ML-r²SCAN+rVV10 predicts that amorphous Zn78Mg12Ti10 oxide (remark: a learned potential made the glass) has a mass per unit volume of 5.08 g/cm3.
ML-r2SCAN gives Al7Ni [Immm] a bulk modulus B0 of 99 GPa.